crystal & theory & electron polaron mass [m_e] \\
\hline
rock-salt KF & ML-r2SCAN & 1.56 \\